Read every value below as a machine-learned estimate of what the stated method would give, not as a calculation or measurement. Some random noise has been added.

In the ML-predicted r2SCAN+rVV10 description of fluorite-type CaF2(111) covered first with 9.0 atoms/nm² of F and then with Ru(0001) (remark: this method failed a lab check: a work of adhesion's change between two substrates), the separation energy per unit area (after relaxation, impurity kept on the side that minimizes the energy) is about 0.97 J/m2.
As for a layer of Pb(111) on a substrate of V-ended V2AlC(0001) (211 MAX structure) with B at a coverage of 1.22 ML sandwiched between them (remark: this method has passed no lab check, and failed one on pairs that react), the relaxed separation energy per unit area with ML-predicted r2SCAN+rVV10 comes out at 1.6 J/m2.
For a system consisting of Al substituting for Si in the interfacial region of Pt/Si(110) (remark: an idealized interface), the ML-predicted r2SCAN dopant segregation energy (best interface site relative to the semiconductor interior, negative if the interface is preferred) is about -1.7 eV.
If ML-predicted HSE06 is used for Li at a site normally held by Si and interstitial Nb in adjacent positions in the SiGe, ordered as zinc blende (the real alloy is random) lattice, the resulting pair binding strength (energy by which the neutral pair lies below its separate neutral constituents) is 2.6 eV.
Note on Ga at a site normally held by Si placed at the Ag-on-SiGe(001) interface (remark: an idealized interface): segregation energy per dopant atom with ML-predicted r2SCAN is -0.5 eV.
Question: For the Bi(0001)/SiO2(110) (rutile structure) boundary decorated with H at 1.29 monolayer coverage (remark: this method failed a lab check: a work of adhesion's change between two substrates), what is the separation energy per unit area (after relaxation, impurity kept on the side that minimizes the energy) in ML-predicted r2SCAN+rVV10? Answer: about 0.3 J/m².
ML-predicted HSE06 defect-pair binding energy for the 1NN complex of one Ni atom in an interstitial position with the Ge_Al substitutional defect in α-Al2O3 (remark: all defects neutral): 1.69 eV.
In the case of WS2 (P63/mmc) with Ni substituting for W sitting right next to substitutional Bi on the S site (remark: all defects neutral), the defect-pair binding energy from ML-predicted HSE06 is 1.2 eV.
